Throughout this document, values are a machine-learned model's estimates of what the named functional would produce, not calculations or measurements. Some random noise has been added.

Question: For the Ru(0001)-on-MgGa₂O₄(001) (spinel type) interface carrying fluorine at a coverage of 1/4 ML (remark: this method failed a lab check: a work of adhesion's change between two substrates), what is the relaxed film-substrate work of separation in estimated r2SCAN+rVV10? Answer: 0.8 J m-2.
If estimated HSE is used for silicon-I containing an extra sodium atom between lattice sites attached to the Al4V cluster, the resulting interstitial trapping energy (energy before capture minus energy after, neutral charge states throughout) is 1.43 eV.
Going by estimated HSE, the neutral-interstitial binding energy for the Pd_i defect trapped by a single Mg4V defect in Ge should be about 2.29 eV.
Modelling one zinc atom in place of a host Si atom at the interface of SiGe(100) with an overlayer of TaRu (relaxed from COD 1523017) (remark: an idealized interface) with estimated r²SCAN, one finds that the segregation energy (best interface site versus semiconductor bulk, negative values favour pile-up) is -1.3 eV.
Turning to an interface between La and SiGe(100) containing one hafnium atom in an interstitial position (remark: an idealized interface), the estimated r²SCAN interfacial segregation energy amounts to -1.6 eV.
Q: What is the estimated r²SCAN segregation energy (final minus initial energy as the dopant leaves the semiconductor interior for the best interface site) for hydrogen at an interstitial site at the Lu/Si(111) interface (remark: an idealized interface)? A: about -1.27 eV.
If estimated r²SCAN is used for an interface between ErGa₃ and Ge(100) containing an interstitial chromium atom (remark: an idealized interface), the resulting interfacial segregation energy (energy at the preferred interface site, taking the semiconductor interior as zero) is about -2.5 eV.
The table lists the estimated HSE Eb (> 0 is attractive) for neutral defects for a complex of a lattice vacancy and lithium at a substitutional site in diamond (C) as 5.4 eV.
The relaxed adhesion energy (work per area to split the interface, minimized over which surface keeps the impurity) obtained with estimated r²SCAN for TiSi₂(010) (C49 structure) coated with CuAu(101), with sulfur at a dose of 1.1e15 cm^-2 at the boundary (remark: not checked against measurements) is 0.45 J m-2.
We consider α-germanium containing an extra cobalt atom between lattice sites attached to a vacancy with one S on neighbouring lattice sites (remark: all defects neutral), for which the estimated HSE interstitial-to-cluster binding energy is 3.2 eV.
Estimated HSE | Al_i-Zn_i in h-boron nitride | binding energy (positive if they attract) (between neutral defects) | about 3.3 eV
Estimated HSE puts the binding energy (positive if bound) for neutral pair from neutral constituents for a chlorine–chlorine defect pair (Cl(i)–Cl(O)) in tetragonal O3SrTi at 2.55 eV.
In estimated r²SCAN, the relaxed interfacial work of separation associated with Sn(100) on MoB₂(101̄4) (rhombohedral MoB₂ type) with aluminum at a coverage of 0.90 ML between them (remark: not checked against measurements) is 1.21 J m-2.
